These calculated values have been blurred a little, so none is exact.

For the metastable charge-state transition level (-1/-2) referenced to the VBM for a nearest-neighbor Ge(Zr)–N(O) pair in m-ZrO₂, the approximate HSE06 value is about 4.6 eV.
For In0.5625Ga0.4375P/Al0.4375Ga0.5625As on GaAs(110), approximate HSE06+SOC gives the VBM of the first layer relative to the second layer as about -0.3 eV.
The approximate PBE0 binding energy E_b (Mo(In)⁺³ + Zr(In)⁺¹ → (Mo(In)–Zr(In))⁺⁴, energy cost of separating the pair) for a nearest-neighbor Mo(In)–Zr(In) pair in bixbyite In₂O₃ is about -0.94 eV.
The charge-state transition level (+1/-1) referenced to the VBM that approximate PBE0 assigns to a nearest-neighbor C(O)–F(O) pair in bixbyite In₂O₃ (Ia3̄) is about 2.9 eV.
